# Values estimated by a neural network (not first-principles results)

With ML-r²SCAN, we obtain for TaHf4Sb (Cmmm) a visible light transmittance of a 10 nm film of 22.8 %. Calculations on Sr2Ca3O5 (Cmmm, orthorhombic) (temp. 300 K) with ML-r²SCAN yield a heat-carrier mean free path (median) of 44 nm. With ML-r2SCAN with HSE06 band edges, we obtain for vanadium replacing titanium in K2Ni2Ti2O7 (P-31m, trigonal) (remark: further charges may be stable) a donor level (+1/0) below Ec of 2.21 eV. Calculations on LaPdZn3 (I4/mmm, tetragonal) with ML-r²SCAN yield a bulk modulus B of 84 GPa. With ML-HSE06, we obtain for Pb3Ti(PO4)4 (Pm) a predicted band-gap energy (incl. SOC) of 3.31 eV. Calculations on Li2Ti7S8 (P-3m1, trigonal) with ML-r²SCAN yield a D(EF) of 0.411 per eV per atom. Calculations on titanium(IV) telluride (P-3m1, trigonal) with ML-r2SCAN+D4 yield a ρ of 6.11 g cm⁻³. With ML-r2SCAN+rVV10, we obtain for Ag3TaSe3S (I-4m2) (at 300 K) a lattice thermal conductivity at a crystallite size of 100 nm of 0.77 W/m-K. Calculations on CaMnF6 (R-3) with ML-r²SCAN yield a hole eff. mass (ab plane) of 11.1 m_0. With ML-PBEsol+U, we obtain for Sr4FeB6Mo2O18 (P2_1/c, monoclinic) a summed IR intensity ΣI_IR of 25517 km/mol. With ML-r²SCAN, we obtain for Ti4InSnN2 (P-6m2) a SOC-corrected formation energy of -1.14 eV per atom. With ML-r²SCAN, we obtain for SrPd3Bi3 (P6_3/m, hexagonal) a total solar absorptance of an opaque surface of 42.3 %. With ML-r2SCAN+rVV10 shifted to the HSE06 gap, we obtain for Cs2K5O2Br3 (I4/mmm) a long-wavelength index of refraction of 1.66. With ML-r²SCAN, we obtain for Mn2Ni3Ga (P63/mmc) a hyperbolic bandwidth of 0.000 eV. With ML-r²SCAN, we obtain for Ti2AuPtCu2In2 (P-4m2, tetragonal) an imaginary part of the dielectric constant due to interband transitions at 1.5 eV of 24.2. Calculations on BaZrMoO6 (P-1, triclinic) (temp. 300 K) with ML-r²SCAN yield an isochoric volumetric heat capacity of 2.03 MJ/(m³ K).